Estimates, from a fitted model

Each compound, then its ML-estimated modulus of compression [GPa]
Ba1 H2 O5 S1 = 41.5
Ag3 Au1 O2 = 75
Mn3 Rb2 S4 = 27.6
I1 O3 Sc2 = 80
Al1 Br7 S1 = 8.1
H3 Li1 O6 Zn2 = 56
Pb3ZnI2O9 = 49.7
Ga1 Ge1 N1 Ti3 = 175